# Machine-learning estimates for real and hypothetical materials

- InxGa1−xAs (x = 0.5625)/In0.3125Al0.6875As0.5625Sb0.4375 heterojunction, coherently strained to (001)-oriented InAs: ML-HSE06+SOC (remark: this method failed a lab check) hole barrier from In0.5625Ga0.4375As into In0.3125Al0.6875As0.5625Sb0.4375 0.07 eV
- BiAlxSc1−xO3 (x = 0.75)/NaSbO3 heterojunction, coherently strained to (001)-oriented Ba0.5Sr0.5TiO3: an ML model of a dielectric-dependent hybrid+SOC (remark: this method failed a lab check) hole barrier from BiAl0.75Sc0.25O3 into NaSbO3 1.32 eV
- orthorhombic Sc2TiAg3 (space group #71): ML-DFT-r2SCAN ħω_p 2.75 eV
- tetragonal Cs2MgVCl6 (space group #119): ML-r2SCAN+U+rVV10 electron effective mass 6.1 m0
- Pt(100)–BiOCl monolayer interface: ML-r2SCAN+rVV10 work of adhesion W_adh for rigid separation 0.65 J/m^2
- tetragonal GdMg4Fe5 (space group #123): ML-DFT-r2SCAN predicted energy band gap 0.00 eV
- Sc7Sn9O24 (space group P1): ML-DFT-HSE06 electronic dielectric constant 4.64
- monoclinic zirconium nitride (space group #12): ML-DFT-r2SCAN ħω_p 6.17 eV
- rhombohedral calcium nitride bromide (space group #166), (01-15) slab: ML-DFT-r2SCAN surface energy σ 0.59 J/m^2
- tetragonal YB2CdBi2 (space group #122): ML-r2SCAN+rVV10 modulus of rigidity (G) 20.2 GPa
- rhombohedral HgCd3Pb2 (space group #166): ML-DFT-r2SCAN predicted energy band gap 0.00 eV
- C2H2F2N2SrS2 (space group P212121): ML-r2SCAN+rVV10 bulk elastic modulus 28.4 GPa
- monoclinic C2H8CaN8O6 (space group #15): ML-r2SCAN+rVV10 predicted energy band gap 3.49 eV
- amorphous Al76Na24 oxide: ML-DFT-r2SCAN (remark: a learned potential made the glass) static k value 7.7
- rhombohedral InAlO3 (space group #148), migration of the oxygen vacancy, ion charge: -2, path: the easiest: ML-r2SCAN on a learned potential's paths migration barrier 1.17 eV
- NbB2 on ZnS(001): ML-DFT-r2SCAN interfacial energy 0.84 J/m^2